Predictions of a model fitted to DFT for possibly hypothetical materials (not first-principles results):

Compound; Symmetry; Case; Functional; Remark; Result
LaCu₂ScO₂Se₂; P4mm, no. 99; -; ML-r2SCAN meta-GGA; -; high-frequency relative permittivity 8.2
ZnAl2Se4; Cmcm; F on Se's site; ML-r²SCAN+rVV10 with HSE06 band edges; further charges may be stable; charge-state transition level (0/+) referenced to the VBM 1.77 eV
TaMoCo₆; P6̄m2, no. 187; -; ML-r2SCAN meta-GGA; -; plasma energy 2.69 eV
Ca₄Bi₂O(001) [I4/mmm] on TiC(100) [Fm3̄m]; -; -; ML-r²SCAN+rVV10; this method failed a lab check; ideal work of separation 0.86 J m⁻²
NiFeSe₄; P2₁/c, no. 14; missing Fe atom (v_Fe); ML-r²SCAN+rVV10 with HSE06 band edges; further charges may be stable; charge-state transition level (−/0) referenced to the VBM 0.52 eV
ScCu₂Ga contact on AlGaN₂(0001); -; -; ML-r2SCAN meta-GGA; -; interface energy E_int 0.02 J m⁻²
MgGaTa2O8; P1; -; ML-r²SCAN+U; -; heat of formation -2.73 eV per atom
C₁₈H₁₃As₃O₃; P1̄, no. 2; -; ML-r²SCAN+rVV10; -; hole effective mass 7.8 m0
MgIn₆WO₁₂; P1̄, no. 2; -; ML-r²SCAN+U; -; shear modulus G 65 GPa
Ti₄ZnPb; C2/m, no. 12; -; ML-r2SCAN meta-GGA; -; B0 108 GPa
Sb(011̄2)/1L-phosphorene; -; -; ML-r²SCAN+rVV10; -; unrelaxed W_sep 0.40 J m⁻²
Pb(001) on Si3N4(0001) (α-silicon nitride structure); -; -; ML-r²SCAN+rVV10 with HSE06 band edges; -; n-type SBH 3.96 eV
HfSi(001) [Pnma] on Y₄C₅(110) [Pbam]; -; -; ML-r²SCAN+rVV10; this method failed a lab check; ideal work of separation 2.06 J m⁻²
amorphous Ta₁₅.₇Nb₁₀.₄Zr₂.₉O₇₁; -; -; ML-r²SCAN+rVV10; a learned potential made the glass; mass density (ρ) 6.07 g/cm^3
FrZnH₃; P2₁/c, no. 14; -; ML-HSE06 hybrid DFT; -; estimated band-gap energy 4.49 eV
interface of InAlP (75% In) with InAlAs (81.25% In), strained to InAs₀.₆₂₅P₀.₃₇₅ (001); -; -; ML-HSE06+SOC; this method failed a lab check; conduction-band offset (In₀.₈₁₂₅Al₀.₁₈₇₅As minus In₀.₇₅Al₀.₂₅P) -0.51 eV
amorphous Ti70Zr25Ba5 oxide; -; -; ML-r²SCAN+rVV10; a learned potential made the glass; Young's modulus of elasticity 120 GPa
amorphous iron-zirconium-cobalt-tantalum (64 at.% Fe, 18 at.% Zr, 14 at.% Co and 4 at.% Ta); -; -; ML-r2SCAN meta-GGA; a learned potential made the glass; formation energy E_f 0.04 eV per atom
HfC contact on AlN(0001̄); -; -; ML-r²SCAN with HSE06 band edges; this method failed a lab check; n-type SBH 1.25 eV
BaMn₃S₄; Ibca, no. 73; -; ML-r²SCAN+rVV10; without LO-TO splitting; ω_max(Γ) 343 cm⁻¹
CsPtIr₂Te₆; P3̄1m, no. 162; -; ML-r²SCAN, quasi-harmonic to first order; -; αV/3 at room temperature (r2SCAN) 13.5 ×10⁻⁶ K⁻¹
BaF₂(111) [Fm3̄m] with a ZnSnF₆(011̄2) [R3̄] overlayer; -; -; ML-r²SCAN+rVV10 with HSE06 band edges; -; valence-band offset (ZnSnF₆ minus BaF₂) -1.90 eV
interface of Zn₀.₆₂₅Mg₀.₃₇₅S₀.₅₆₂₅Se₀.₄₃₇₅ with SiGe (15.625% Ge), strained to AlP₀.₇₅Sb₀.₂₅ (001); -; -; ML-HSE06+SOC; this method failed a lab check; valence-band offset (Zn₀.₆₂₅Mg₀.₃₇₅S₀.₅₆₂₅Se₀.₄₃₇₅ minus Si₀.₈₄₃₇₅Ge₀.₁₅₆₂₅) -1.52 eV
SrMgAs2O7; P21/c; -; ML-r²SCAN and HSE06; -; high-frequency relative permittivity 2.79
Ag(111) [Fm3̄m] on SiO₂(100) [P4₁2₁2]; -; -; ML-r²SCAN+rVV10; this method failed a lab check; ideal work of separation 1.64 J m⁻²
amorphous Si₁₇.₃Na₁₁B₆.₇P₄.₃O₆₀.₈; -; -; ML-r²SCAN+rVV10; a learned potential made the glass; formation energy E_f -2.70 eV per atom
Re2HfIr; P-6m2; -; ML-r2SCAN meta-GGA; -; B0 291 GPa
ordered As₂S₁.₅Se₁.₅; P2₁, no. 4; -; ML-optB86b-vdW; -; estimated band-gap energy 1.05 eV
TiLa₃Ga₂; Cmmm, no. 65; -; ML-r2SCAN meta-GGA; -; shear modulus G 26.1 GPa
V(110) [Im3̄m]/GaN(112̄0) [P6₃mc] interface; -; -; ML-r²SCAN+rVV10 with HSE06 band edges; this method failed a lab check; n-type SBH 0.69 eV
TaN(110)/1L-PtS₂; -; -; ML-r²SCAN+rVV10; -; unrelaxed W_sep 4.00 J m⁻²
In₃AlTi₂Se₁₀; Cm, no. 8; -; ML-HSE06 hybrid DFT; -; estimated band-gap energy 1.01 eV